# Approximate values from a learned model for possibly hypothetical materials (not calculations)

Sr3LaRu2Ta2O12 (space group P-1), Ta and Sr on each other's sites, charge: 0 | ML-DFT-r2SCAN | energy required to interchange two atoms on nearby lattice sites 4.28 eV
monoclinic Sb2OF8 (space group P2/c), vacant F site (VF), in the growth that favours it most | ML-r2SCAN with HSE06 band edges (remark: further charges may be stable) | formation energy (E_F = E_g/2) 0.46 eV
Cmcm TiSi2(010) on R-3m B(10-11) | ML-r2SCAN+rVV10 with HSE06 band edges (remark: this method failed a lab check) | Φ_Bn 1.38 eV
Ho(10-10) [P6_3/mmc] deposited on GaAs(111)A [F-43m], coincidence cell 3 | ML-r2SCAN+rVV10 (remark: this method failed a lab check) | W_sep 2.73 J m⁻²